La$_{2}$Ir$_{3}$Zr$_{5}$ (#72) by ML-r²SCAN → spin-orbit-corrected cohesive energy E$_{coh}$ 6.16 eV/atom
Sr2BiTaO6 (I4/m) by ML-r²SCAN → spin-orbit-corrected cohesive energy E$_{coh}$ 5.70 eV/atom
Ba2Mg4Zn2Ga5Sn2Pt (Imm2) by ML-r²SCAN → spin-orbit-corrected cohesive energy E$_{coh}$ 2.87 eV/atom
NaAgGa2S4 (I-4) by ML-r²SCAN → spin-orbit-corrected cohesive energy E$_{coh}$ 3.52 eV/atom
Ba2Al2SnSbRuO12 (P-1) by ML-r²SCAN → spin-orbit-corrected cohesive energy E$_{coh}$ 5.43 eV/atom
Cs$_{2}$MnPbCl$_{6}$ (#225) by ML-r2SCAN+rVV10 → spin-orbit-corrected cohesive energy E$_{coh}$ 3.32 eV/atom
BaV11Pt2Rh9 (P1) by ML-r²SCAN → spin-orbit-corrected cohesive energy E$_{coh}$ 5.20 eV/atom
La2CuAu3 (Pmm2) by ML-r²SCAN → spin-orbit-corrected cohesive energy E$_{coh}$ 4.48 eV/atom
Nb$_{2}$ZnInIrPd (#25) by ML-r²SCAN → spin-orbit-corrected cohesive energy E$_{coh}$ 4.90 eV/atom
CsNaTaCl6 (P3) by ML-r2SCAN+rVV10 → spin-orbit-corrected cohesive energy E$_{coh}$ 3.81 eV/atom
Y$_{3}$ScCu$_{8}$Ge$_{8}$ (#156) by ML-r2SCAN+rVV10 → spin-orbit-corrected cohesive energy E$_{coh}$ 4.55 eV/atom
Ti$_{8}$MoSb$_{2}$ (#12) by ML-r²SCAN → spin-orbit-corrected cohesive energy E$_{coh}$ 4.61 eV/atom
La2Mg12Mn7 (P-6) by ML-r²SCAN → spin-orbit-corrected cohesive energy E$_{coh}$ 2.45 eV/atom
Zn$_{2}$Ni$_{3}$Sn (#166) by ML-r²SCAN → spin-orbit-corrected cohesive energy E$_{coh}$ 3.34 eV/atom
ScHfIrZn (F-43m) by ML-r²SCAN → spin-orbit-corrected cohesive energy E$_{coh}$ 5.21 eV/atom
Ca2Al2Ag10SnRh9 (I-4m2) by ML-r²SCAN → spin-orbit-corrected cohesive energy E$_{coh}$ 4.00 eV/atom
Sc$_{6}$TeH$_{14}$S (#141) by ML-r2SCAN+rVV10 → spin-orbit-corrected cohesive energy E$_{coh}$ 3.72 eV/atom
CsSb4O6I (P-1) by ML-r²SCAN → spin-orbit-corrected cohesive energy E$_{coh}$ 3.83 eV/atom
Ru2Pd3Sb5 (P-1) by ML-r2SCAN+rVV10 → spin-orbit-corrected cohesive energy E$_{coh}$ 4.25 eV/atom
SrPdH$_{2}$Br$_{8}$ (#2) by ML-r2SCAN+rVV10 → spin-orbit-corrected cohesive energy E$_{coh}$ 2.60 eV/atom
YHfP$_{2}$ (#166) by ML-r²SCAN → spin-orbit-corrected cohesive energy E$_{coh}$ 5.87 eV/atom
Cs$_{2}$RbKI$_{4}$ (#1) by ML-r2SCAN+rVV10 → spin-orbit-corrected cohesive energy E$_{coh}$ 2.68 eV/atom
RbLiZnTe$_{2}$ (#119) by ML-r2SCAN+rVV10 → spin-orbit-corrected cohesive energy E$_{coh}$ 2.72 eV/atom
Hf$_{3}$Tb$_{2}$N (#213) by ML-r²SCAN → spin-orbit-corrected cohesive energy E$_{coh}$ 5.79 eV/atom
YCu$_{4}$Au (#216) by ML-r²SCAN → spin-orbit-corrected cohesive energy E$_{coh}$ 4.23 eV/atom
TaRuAs (#216) by ML-r²SCAN → spin-orbit-corrected cohesive energy E$_{coh}$ 6.03 eV/atom
Tl$_{2}$NbI$_{4}$Br$_{2}$ (#12) by ML-r2SCAN+rVV10 → spin-orbit-corrected cohesive energy E$_{coh}$ 2.75 eV/atom
Mn$_{3}$Bi$_{12}$Cl$_{2}$ (#13) by ML-r2SCAN+rVV10 → spin-orbit-corrected cohesive energy E$_{coh}$ 2.32 eV/atom
HfGeMnRu (#99) by ML-r²SCAN → spin-orbit-corrected cohesive energy E$_{coh}$ 5.26 eV/atom
Zr$_{4}$GeTe$_{3}$ (#164) by ML-r²SCAN → spin-orbit-corrected cohesive energy E$_{coh}$ 5.06 eV/atom
Sn$_{2}$ScCo (#123) by ML-r²SCAN → spin-orbit-corrected cohesive energy E$_{coh}$ 3.97 eV/atom
Ti$_{2}$V$_{6}$Mo$_{5}$Ru$_{2}$ (#107) by ML-r²SCAN → spin-orbit-corrected cohesive energy E$_{coh}$ 5.39 eV/atom